Neural-network predictions for known or invented materials (not first-principles results).

Compound, Theory, Remark, Electron barrier from the first layer into the second [eV]
β-Al0.75Ga1.25O3/β-Al0.75In0.5Ga0.75O3 on β-Al0.5In0.25Ga1.25O3(010), an ML model of a dielectric-dependent hybrid + SOC, this method failed a lab check, -0.8